Machine-learning estimates, not calculations

formula	theory	remark	interfacial work of separation [J/m2]
TiB2(0001) deposited on Al(111)	ML-r2SCAN+rVV10	-	4.08
CaWO4(001)/Os(0001) interface	ML-r2SCAN+rVV10	this method failed a lab check: a work of adhesion's change between two substrates	0.87
Ta2N(0001) deposited on Mo2GaC(0001)	ML-r2SCAN+rVV10	-	6.6
Pmc21 AlGaN2(010) [wurtzite (10-10)] on I41/amd ThSiO4(110)	ML-r2SCAN+rVV10	-	1.18
In(101) on IrO2(110) (rutile structure)	ML-r2SCAN+rVV10	this method has passed no lab check, and failed one on pairs that react	2.3
Rh(100) deposited on c-BN(110)	ML-r2SCAN+rVV10	this method failed a lab check: work of separation	2.34
ZrRu(110) deposited on LaS(100)	ML-r2SCAN+rVV10	-	1.78
Pm-3m FeNi3(111) on P-421m BaSe3(100)	ML-r2SCAN+rVV10	this method failed a lab check: work of separation	2.32